Estimated by a model fitted to DFT

| formula | space group | system | method | remark | result |
|---|---|---|---|---|---|
| rock-salt MgO | - | interstitial Y in charge state +1 | ML-predicted HSE06 | - | migration barrier 1.26 eV |
| anatase TiO2 | - | Zn-on-Ti substitution adjacent to the Mg-on-Ti substitution | surrogate HSE06 | - | binding energy with the Fermi level at the conduction band's bottom -0.36 eV |
| zinc-blende InP | F-43m | Hf atom occupying an In site paired with a N interstitial | ML-estimated HSE06 | shallow levels aren't counted | transition level for +1/0 relative to the VBM 0.43 eV |
| bulk hexagonal BN | - | B-on-N substitution as a nearest neighbour of the Lu-on-B substitution | ML-HSE06 | - | defect-pair binding energy for B_N(+1) + Lu_B(+2) → B_N–Lu_B(+3) 3.53 eV |
| rhombohedral LaAlO3 | - | Ni_La-Sc_Al complex | ML-HSE06 | - | pair binding energy at total charge +1 0.43 eV |
| GaN | - | Zn on interstitial sites in charge state 0, wurtzite | ML-HSE06 | - | long-range migration barrier 0.75 eV |
| cubic diamond (C) | - | interstitial Cl atom directly beside S on the C sublattice | ML-estimated HSE06 | - | binding energy (positive if they attract) (Fermi level at mid-gap) 1.71 eV |
| diamond cubic Si | - | substitutional Ag complexed with a vanadium interstitial defect | ML-estimated HSE06 | - | binding energy (positive if they attract) (between neutral defects) 2.04 eV |
| bixbyite In2O3 | - | complex of Cd in place of one In atom and Re substituting for In | ML-estimated HSE06 | shallow levels aren't counted | transition level for +3/+2 relative to the VBM 1.67 eV |
| Ni | - | Pt substituting Ni and migrating via a Ni vacancy, fcc | surrogate r2SCAN | - | migration enthalpy 1.42 eV |
| wurtzite AlN | P63mc | interstitial H atom paired with the Ba_Al substitutional defect at nearest-neighbour distance | estimated HSE06 | - | binding energy evaluated at mid-gap 1.85 eV |
| α-quartz SiO2 | - | Y_Si substitutional defect in the first coordination shell of an interstitial K atom | ML-estimated HSE06 | shallow levels aren't counted | transition level below conduction band (+2/+1) 7.42 eV |
| zinc-blende GaSb | - | 1NN complex of Be at an interstitial site with Y occupying one Ga site | surrogate HSE06 | - | binding energy (Fermi level at the valence band's top) 0.2 eV |
| hexagonal La2O3 | - | P_La substitution next to a Sr atom occupying a La site | surrogate HSE06 | shallow levels aren't counted | ε(-3/-4) − E_V 4.92 eV |
| β-Ga2O3 | - | nearest-neighbour pair of substitutional Mo on the Ga site and a single Fe atom replacing Ga | ML-estimated HSE06 | shallow levels aren't counted | ε(0/-1) − E_V 3.84 eV |
| 4H-silicon carbide | - | pair made of an In dopant on a C site and a vanadium dopant on a Si site | ML-estimated DFT-HSE06 | shallow levels aren't counted | (1+/2+) defect level above the top of the valence band 0.59 eV |
| monoclinic ZrO2 | P21/c | Se on O's site next to interstitial K | ML-estimated HSE06 | - | binding energy (positive if they attract) (Fermi level at the conduction band's bottom) 0.44 eV |
| sinoite (Si2N2O) | - | Ta on Si's site next to interstitial Ni | ML-predicted HSE06 | shallow levels aren't counted | transition level for +1/0 relative to the VBM 4.07 eV |
| HfO2 | Pca21 | C migration by the interstitial mechanism, polar orthorhombic, charge +2 | surrogate HSE06 | - | migration barrier 1.15 eV |
| tetragonal SrTiO3 | - | C on Sr's site next to Y on Sr's site | ML-predicted HSE06 | shallow levels aren't counted | transition level for +3/+1 relative to the VBM 2.31 eV |
| zinc-blende ZnTe | - | Lu at a Zn site next to the Zn vacancy | estimated HSE06 | - | charge-neutral pair binding energy 2.52 eV |
| rutile SnO2 | P42/mnm | Cu on the Sn site next to a Sc atom occupying a Sn site | ML-predicted HSE06 | - | binding energy of the neutral pair 1.16 eV |
| zinc-blende CdTe | - | +3 state of mobile interstitial W | estimated r2SCAN | - | activation energy for migration 1.19 eV |
| β-Si3N4 | - | nearest-neighbour pair of Si on the N sublattice and the Mn_i defect | estimated HSE06 | shallow levels aren't counted | thermodynamic charge transition level (+2/+1) from the valence band 2.23 eV |
| HfSiO4 | I41/amd | Zn on the Si sublattice directly beside Al substituting for Si | ML-predicted HSE06 | - | binding energy of the -1 complex 0.35 eV |
| α-Al2O3 | - | complex of Zr on the Al site and interstitial Mn | ML-predicted HSE06 | - | charge-conserving binding energy for Zr_Al(+1) + Mn_i(+3) → Zr_Al–Mn_i(+4) -1.07 eV |
| α-quartz GeO2 | P3121 | Fe_i-H_i complex | surrogate HSE06 | shallow levels aren't counted | E(+2/+1) − E_VBM 2.54 eV |
| bulk 2H-MoS2 | - | nearest-neighbor pair of Al substituting for Mo and Ag replacing a Mo atom | ML-predicted HSE06 | - | binding energy of the pair in charge state -1 0.66 eV |
| fluorite CaF2 | - | interstitial Be next to interstitial Cu | ML-predicted HSE06 | - | neutral complex dissociation energy 0.61 eV |
| Al | Fm-3m | As(Al) diffusing via V(Al), fcc | surrogate r2SCAN | - | energy barrier for diffusion (excluding formation) 0.9 eV |
| zinc-blende GaAs | - | complex of B in place of one Ga atom and a K_Ga substitution | ML-HSE06 | shallow levels aren't counted | energy of the -1/-2 transition above the valence band top 0.66 eV |
| CoSi2 | Fm-3m | vacancy-mediated Ca_Co (V_Co partner), fluorite-type | ML-r2SCAN | - | migration barrier 2.79 eV |